Surrogate-model predictions

Q: What does ML-estimated r²SCAN+rVV10 give for Sr(111) on MgB2(10−11) (aluminium diboride structure) (remark: this method has passed no lab check, and failed one on pairs that react)?
A: The work of separation W_sep is 1.54 J m⁻².

Q: What does ML-estimated r²SCAN+rVV10 give for a La2BiO2(103)/TaB2(0001) stack?
A: The work of separation W_sep is 2.12 J m⁻².

Task: estimate the ML-estimated r²SCAN+rVV10 result for an Ag2BaGeS4(001)/LiOH(001) stack.
Answer: work of separation W_sep 0.26 J m⁻²

Task: estimate the ML-estimated r²SCAN+rVV10 result for a hexagonal NbN(10-10)/BiSe2(100) stack (remark: this method failed a lab check: work of separation).
Answer: work of separation W_sep 0.53 J m⁻²

Q: What does ML-estimated r²SCAN+rVV10 give for Fm-3m LaH2(111) on P4/nmm HfSiS(001)?
A: The work of separation W_sep is 1.23 J m⁻².

Q: What does ML-estimated r²SCAN+rVV10 give for an Ag(100)/Ni3P(100) stack?
A: The work of separation W_sep is 2.28 J m⁻².

Task: estimate the ML-estimated r²SCAN+rVV10 result for an InGaAs2(100) [zincblende (110)]/BaBiO3(10-1) stack.
Answer: work of separation W_sep 1.66 J m⁻²

Task: estimate the ML-estimated r²SCAN+rVV10 result for a LaZn5(11-21)/Cu3Sn(001) stack.
Answer: work of separation W_sep 2.04 J m⁻²

Q: What does ML-estimated r²SCAN+rVV10 give for a ZnSe(110)/LiO(10-10) stack?
A: The work of separation W_sep is 0.24 J m⁻².

Task: estimate the ML-estimated r²SCAN+rVV10 result for a CdCl2(0001)/AgScSe2(10-10) stack.
Answer: work of separation W_sep 0.2 J m⁻²

Q: What does ML-estimated r²SCAN+rVV10 give for a NiGe(101)/Ba3SnO(111) stack?
A: The work of separation W_sep is 1.97 J m⁻².

Q: What does ML-estimated r²SCAN+rVV10 give for Fm-3m NdTe(100) on P63/mmc NiSb(10-11)?
A: The work of separation W_sep is 1.79 J m⁻².

Task: estimate the ML-estimated r²SCAN+rVV10 result for a Ta3S2(010)/Pt(111) stack.
Answer: work of separation W_sep 1.4 J m⁻²

Q: What does ML-estimated r²SCAN+rVV10 give for a Na(110)/Fe(100) stack?
A: The work of separation W_sep is 1.08 J m⁻².

Q: What does ML-estimated r²SCAN+rVV10 give for the Ti(0001)–Y-terminated YB2(11−21) interface (remark: this method has passed no lab check, and failed one on pairs that react)?
A: The work of separation W_sep is 2.62 J m⁻².

Task: estimate the ML-estimated r²SCAN+rVV10 result for the Pb(111)–OsO2(110) interface (remark: this method has passed no lab check, and failed one on pairs that react).
Answer: work of separation W_sep 1.36 J m⁻²

Task: estimate the ML-estimated r²SCAN+rVV10 result for P42/mnm MoO2(100) on R-3 La4Ti3O12(0001) (remark: this method failed a lab check: work of separation).
Answer: work of separation W_sep 0.97 J m⁻²

Task: estimate the ML-estimated r²SCAN+rVV10 result for a ScSi(010)/Pd(110) stack.
Answer: work of separation W_sep 4.85 J m⁻²

Q: What does ML-estimated r²SCAN+rVV10 give for Pbcn AlTaO4(010) on F-43m CdTe(100)?
A: The work of separation W_sep is 0.55 J m⁻².

Q: What does ML-estimated r²SCAN+rVV10 give for a δ-NbN(100)/InAs(110) stack (remark: this method failed a lab check: work of separation)?
A: The work of separation W_sep is 1 J m⁻².

Q: What does ML-estimated r²SCAN+rVV10 give for a CaTiO3(010)/SrSb2O6(10-12) stack?
A: The work of separation W_sep is 1.39 J m⁻².

Task: estimate the ML-estimated r²SCAN+rVV10 result for an Al(111)/Ni2Si(101) stack.
Answer: work of separation W_sep 3.2 J m⁻²

Task: estimate the ML-estimated r²SCAN+rVV10 result for Fm-3m HfC(100) on P4/mmm CoPt(001).
Answer: work of separation W_sep 3.24 J m⁻²

Task: estimate the ML-estimated r²SCAN+rVV10 result for a Co2Si(100)/hexagonal CdS(11-20) stack (remark: this method failed a lab check: work of separation).
Answer: work of separation W_sep 2.08 J m⁻²

Q: What does ML-estimated r²SCAN+rVV10 give for P6/mmm TiB2(0001) on Pm-3m Ti3AlN(110)?
A: The work of separation W_sep is 6.6 J m⁻².

Task: estimate the ML-estimated r²SCAN+rVV10 result for a MoN(10-10)/PtCoO2(0001) stack.
Answer: work of separation W_sep 5.28 J m⁻²

Q: What does ML-estimated r²SCAN+rVV10 give for a Nb3Pt(110)/InAs(110) stack (remark: this method failed a lab check: work of separation)?
A: The work of separation W_sep is 2.81 J m⁻².

Q: What does ML-estimated r²SCAN+rVV10 give for P21/m MoTe2(001) on P-3m1 MgO2H2(0001) (remark: this method failed a lab check: work of separation)?
A: The work of separation W_sep is 0.26 J m⁻².

Task: estimate the ML-estimated r²SCAN+rVV10 result for a PtCoO2(01-12)/FeNi3(110) stack.
Answer: work of separation W_sep 3.01 J m⁻²

Task: estimate the ML-estimated r²SCAN+rVV10 result for a Hf2Si(101)/LaMg(100) stack.
Answer: work of separation W_sep 2.23 J m⁻²

Task: estimate the ML-estimated r²SCAN+rVV10 result for Ti(0001) on ReB2(11−20) (rhenium diboride structure) (remark: this method has passed no lab check, and failed one on pairs that react).
Answer: work of separation W_sep 6.07 J m⁻²

Task: estimate the ML-estimated r²SCAN+rVV10 result for a V3Sb(111)/MnIr(110) stack.
Answer: work of separation W_sep 4.43 J m⁻²